Approximate values: calculated results with some random noise added.

For the (+2/+1) charge transition level above the VBM for a Ti dopant on a Hf site (Ti(Hf)) in polar orthorhombic hafnia (Pca2_1, No. 29) (remark: the host may rearrange around Ti_Hf(+2)), the approximate HSE06 value is 0.70 eV.
Using approximate PBE0, we find that the (0/-1) charge transition level above the VBM for Ca on Zr's site next to Ga on Zr's site in monoclinic ZrO2 (P21/c) (remark: the host may rearrange around Ca_Zr–Ga_Zr(0); the host may rearrange around Ca_Zr–Ga_Zr(-1)) is about 1.4 eV.
The (+1/0) charge transition level above the VBM obtained with approximate r2SCAN for the complex formed by a Sc dopant on a Hf site and a H interstitial defect (Sc(Hf)–H(i)) in polar orthorhombic hafnia (Pca2_1, No. 29) is about -0.45 eV.
The predicted (+2/0) charge transition level above the VBM for the complex formed by an As dopant on a Si site and a F interstitial defect (As(Si)–F(i)) in zinc blende SiGe (F-43m, No. 216, an ordered alloy) (remark: As_Si–F_i(+2) can rearrange into a lower defect), using approximate r2SCAN, is about -0.04 eV.
